Surrogate-model predictions

- Ia-3 thulium oxide (110) with a Pm-3m HoMg(110) overlayer: estimated r2SCAN+rVV10 (remark: this method failed a lab check: work of separation) work of separation 2.66 J/m²